Rough figures, taken from calculations and perturbed at random

beta-Ga2O3, Sn on Ga's site next to interstitial H / approximate HSE06 / binding energy (positive if they attract) (Fermi level at the host's own trapped hole's level) -0.09 eV